# Predictions of a model fitted to DFT for possibly hypothetical materials

ML-r²SCAN+rVV10 gives amorphous Se43Te37As14Si6 (remark: a learned potential made the glass) a mass density (ρ) of 4.79 g/cm³.
ML-r²SCAN with HSE06 band edges predicts that a lithium-on-strontium substitution in cubic strontium oxide in Fm-3m (remark: further charges may be stable) has an ε(0/-) − E_v of 0.89 eV.